Machine-learning estimates for real and hypothetical materials:

At the ML-r2SCAN+rVV10 level, S$_{15}$H$_{17}$ClN$_{2}$ (P$\bar{1}$) shows a mean electron mass of 4.4 electron masses.
According to ML-r2SCAN+U, Sr$_{2}$ZnCoO$_{4}$ (strontium zinc cobalt oxide) (P2$_{1}$/c) has a mean electron mass of 0.45 electron masses.
At the ML-r2SCAN meta-GGA level, SrCaGd2SbAsO2 (P-4m2) shows a mean electron mass of 0.43 electron masses.
At the ML-r2SCAN+rVV10 level, Al$_{4}$CdP$_{4}$Se (R$\bar{3}$m) shows a mean electron mass of 0.47 electron masses.
According to ML-r2SCAN meta-GGA, Gd$_{3}$AlS$_{6}$ (gadolinium aluminum sulfide) (Cmc2$_{1}$) has a mean electron mass of 1.83 electron masses.
According to ML-r2SCAN+rVV10, K$_{4}$AgI$_{6}$ (potassium silver iodide) (Cm) has a mean electron mass of 3.3 electron masses.
At the ML-r2SCAN meta-GGA level, ZrBaGeO$_{5}$ (C2/c) shows a mean electron mass of 0.57 electron masses.
According to ML-r2SCAN+U, BiNi$_{2}$AlO$_{6}$ (bismuth nickel aluminum oxide) (P$\bar{3}$c1) has a mean electron mass of 0.39 electron masses.
At the ML-r2SCAN+rVV10 level, C$_{18}$H$_{12}$Ag$_{6}$NiS$_{4}$ (P$\bar{1}$) shows a mean electron mass of 2.62 electron masses.
At the ML-r2SCAN+rVV10 level, Tl3AtF2 (Immm) shows a mean electron mass of 0.35 electron masses.
At the ML-r2SCAN meta-GGA level, Cd$_{3}$Se$_{2}$Cl$_{2}$ (P2$_{1}$/c) shows a mean electron mass of 0.220 electron masses.
According to ML-r2SCAN+rVV10, RhNbF$_{8}$ (rhodium niobium fluoride) (R$\bar{3}$m) has a mean electron mass of 3.8 electron masses.
According to ML-r2SCAN+rVV10, caesium hexachloroniobate(V) (C2/c) has a mean electron mass of 4.6 electron masses.
At the ML-r2SCAN meta-GGA level, SrIn$_{6}$O$_{20}$P$_{4}$ (P$\bar{1}$) shows a mean electron mass of 0.42 electron masses.
At the ML-HSE06 with spin-orbit coupling where it matters, over all directions level, C$_{9}$H$_{16}$N$_{2}$O$_{4}$S (P2$_{1}$) shows a mean electron mass of 5.3 electron masses.
At the ML-r2SCAN+rVV10 level, Cd$_{2}$Ra$_{5}$Ba$_{3}$As$_{2}$P$_{3}$I$_{5}$ (Cm) shows a mean electron mass of 0.44 electron masses.
At the ML-r2SCAN+rVV10 level, Rb$_{5}$SnP$_{3}$ (rubidium tin phosphide) (Pnma) shows a mean electron mass of 0.64 electron masses.
At the ML-r2SCAN meta-GGA level, AgLiKPS$_{4}$ (I$\bar{4}$) shows a mean electron mass of 0.71 electron masses.
According to ML-r2SCAN+rVV10, C6H6BSeO2 (No. 2) has a mean electron mass of 2.9 electron masses.
According to ML-r2SCAN+rVV10, C$_{17}$H$_{17}$NO$_{4}$Zn (P1) has a mean electron mass of 7.4 electron masses.
At the ML-r2SCAN+rVV10 level, Tl$_{2}$TmGdP$_{4}$S$_{14}$ (P2$_{1}$/c) shows a mean electron mass of 8.0 electron masses.
According to ML-r2SCAN+U, KFeSi$_{2}$O$_{6}$ (R$\bar{3}$) has a mean electron mass of 22.9 electron masses.
At the ML-r2SCAN+rVV10 level, PdIn2Se3S (P1) shows a mean electron mass of 0.64 electron masses.
At the ML-r2SCAN+rVV10 level, Li4La3GaTe8 (C2) shows a mean electron mass of 0.52 electron masses.
At the ML-r2SCAN meta-GGA level, WHoO$_{4}$Cl (P4/nmm) shows a mean electron mass of 1.30 electron masses.
According to ML-r2SCAN meta-GGA, Ag6Fe4O9 (P21/c) has a mean electron mass of 0.87 electron masses.
According to ML-r2SCAN+rVV10, BeSe (I4/m) has a mean electron mass of 0.46 electron masses.
According to ML-r2SCAN+U, LaCrSe$_{4}$ (lanthanum chromium selenide) (P2$_{1}$/c) has a mean electron mass of 1.01 electron masses.
According to ML-r2SCAN meta-GGA, Cu$_{2}$Mg$_{13}$O$_{16}$ (copper magnesium oxide) (C2/m) has a mean electron mass of 4.7 electron masses.
According to ML-r2SCAN meta-GGA, KSr$_{2}$TcO$_{6}$ (potassium strontium technetium oxide) (P2$_{1}$/c) has a mean electron mass of 1.90 electron masses.
According to ML-r2SCAN+U, SrMo$_{3}$P$_{3}$O$_{12}$ (Imma) has a mean electron mass of 3.3 electron masses.
According to ML-r2SCAN meta-GGA, Dy2Sn2O7 (Fd-3m) has a mean electron mass of 0.35 electron masses.